ML-r²SCAN+rVV10 predicts that the (001) surface of In(SeO3)F [P-1] has an E$_{vac}$ − E$_{VBM}$ of 7.19 eV.

ML-r²SCAN+rVV10 gives non-crystalline HfAlScON (24.8 at.% Hf, 11.6 at.% Al, 2.3 at.% Sc, 42.2 at.% O and 19 at.% N) (remark: a learned potential made the glass) a dens. of 7.95 g/cc.

ML-r²SCAN+rVV10 gives CuScAsN$_{3}$Ag [P-1, triclinic] a rigidity modulus of 42.2 GPa.

ML-r²SCAN with hybrid band edges predicts that the a-Mg$_{0.8}$Dy$_{0.2}$O$_{1.1}$–Ge interface (remark: a learned potential made the glass; this method failed a lab check; 4f levels left out) has an electron barrier height of 2.40 eV.

ML-DFT (r2SCAN) gives crystalline Hf$_{3}$NbC$_{4}$ on a-HfSiO$_{4}$, with 7 O/nm² at the interface (remark: a learned potential made the glass) a work of adhesion W$_{ad}$ for rigid separation of 1.60 J m⁻².

ML-r²SCAN+rVV10 with HSE06 band edges predicts that a Sn-on-In substitution ($\mathrm{Sn_{In}}$) in sodium scandium indium selenide Na$_{3}$Sc$_{2}$InSe$_{6}$ [C2/m, monoclinic] (remark: further charges may be stable) has a transition level ε(+1/0) measured from the VBM of 1.05 eV.

ML-r²SCAN+rVV10 gives non-crystalline scandium phosphorus silicon oxide (Sc$_{0.59}$P$_{0.21}$Si$_{0.2}$O$_{1.81}$) (remark: a learned potential made the glass) a modulus of elasticity in tension of 93 GPa.

ML-DD-RSH-CAM predicts that a Ca antisite on the Ge site ($\mathrm{Ca_{Ge}}$) in CaGeO$_{3}$ [I4$_{1}$/a, tetragonal] (remark: further charges may be stable) has a transition level ε(0/-1) measured from the VBM of 2.08 eV.

an ML model of the study of a defect (r²SCAN+rVV10, against HSE06's band edges) predicts that P on S's site in Ge4SeS3 [P-1] (remark: further charges may be stable) has a defect formation energy at mid-gap under the most favorable growth conditions of 0.48 eV.

ML-hybrid DFT (HSE06) gives KCuAu2S2 [P-1] a predicted bandgap energy of 2.00 eV.

ML-DD-RSH-CAM gives an O-site vacancy ($\mathrm{V_{O}}$) in CaB$_{2}$TeO$_{6}$ [P1, triclinic] (remark: further charges may be stable) a transition level ε(0/-1) measured from the VBM of 4.99 eV.

ML-DFT (PBEsol) predicts that SiFe$_{7}$ [Fm-3m, cubic] has an electron-phonon resistivity at 300 K of 22.2 uOhm cm.

ML-r²SCAN+rVV10, from the Fermi surface gives TaAlH$_{3}$F [P-42m, tetragonal] an average plasma frequency of 2.36 eV.

ML-r²SCAN with HSE06 band edges predicts that Li on Be's site in Cu2BeSnSe4 [I-4] (remark: further charges may be stable) has a transition level ε(0/-1) measured from the VBM of 0.04 eV.

ML-r²SCAN+rVV10 predicts that NH4Ti(HPO4)F [Pnma] has a hole effective mass m$_{p}$* of 3.7 m_0.

ML-HSE06 + SOC gives MgS$_{1-x}$Se$_{x}$ (x = 0.5625)/Si$_{0.6875}$Ge$_{0.28125}$Sn$_{0.03125}$, coherently strained to (110)-oriented Ge (remark: this method failed a lab check) a conduction band offset of the second layer with respect to the first layer of -0.51 eV.